Formula & Space group & Functional & Dielectric loss factor ε″ at 633 nm wavelength \\
\hline
Ag$_{12}$Al$_{12}$Mg$_{18}$Sr$_5$ & Cmmm & ML-r2SCAN & 18.7 \\
LaMgAg$_6$Sb$_2$Au$_4$ & P$\bar{4}$m2 & ML-r2SCAN & 19.6 \\
Al$_4$TiCa & P4/nmm & ML-r2SCAN & 25.3 \\
AlCo$_3$Sc$_3$ & Cmcm & ML-r2SCAN & 21.9 \\
Mg2Ag2Al & Cmmm & ML-r2SCAN & 21.4 \\
Mg$_5$Cu$_2$Sr$_4$ & P2/m & ML-r2SCAN & 7.0 \\
Zr$_2$Gd & P$\bar{6}$2m & ML-r2SCAN & 25.6 \\
ZnAu$_2$MgSr & I$\bar{4}$m2 & ML-r2SCAN & 11.7 \\
AuPtIr & P4/nmm & ML-r2SCAN & 27.4 \\
In$_2$AuTi & P4/mmm & ML-r2SCAN & 21.6 \\
PtAsTe & Pmn2$_1$ & ML-r2SCAN & 14.9 \\
Rh$_3$NiCa$_2$Sb$_4$ & P$\bar{4}$m2 & ML-r2SCAN & 9.3 \\
Al$_2$NbHf$_3$ & P$\bar{3}$m1 & ML-r2SCAN & 21.2 \\
Ga$_7$Sr$_8$Ba$_4$ & P$\bar{6}$m2 & ML-r2SCAN & 14.1 \\
ErVSi5Ni12Pt3 & C2/m & ML-r2SCAN & 24.3 \\
Zn$_3$Rh$_2$Ca$_2$ & C2/m & ML-r2SCAN & 12.5 \\
MnNb$_3$Ta$_4$ & P4/mmm & ML-r2SCAN & 19.0 \\
GaRhCa & Pnma & ML-r2SCAN & 18.5 \\
platinum(IV) oxide (PtO$_2$) & P4$_2$/mnm & ML-r2SCAN & 3.5 \\
Ni$_2$Co$_2$ZrGe & Cmmm & ML-r2SCAN & 23.0 \\
ZnIrNi$_2$B & Cm & ML-r2SCAN & 19.8 \\
CrAg$_4$F & P4/mmm & ML-r2SCAN & 12.1 \\
CoGaAl$_2$Zr$_4$ & P4/mmm & ML-r2SCAN & 20.6 \\
Ti$_3$PN$_2$ & P6$_3$/mmc & ML-r2SCAN & 18.9 \\